Surrogate-model predictions

Compound; Space group; System; Method; Pair binding energy (neutral defects, positive if bound) [eV]
diamond cubic Si; Fd-3m; Se on Si's site next to interstitial vanadium (V, which isn't a vacancy); estimated DFT-HSE06; 1.23